Pnma SrH2(001) on Fm-3m LaN(100) by ML-r2SCAN+rVV10 with HSE06 band edges => valence band offset of the film with respect to the substrate -1.66 eV